According to ML-r2SCAN, the (0 0 1) facet of monoclinic MgSiP₂ (P2₁/c) (from the bulk band edges) has an electron affinity of 3.92 eV.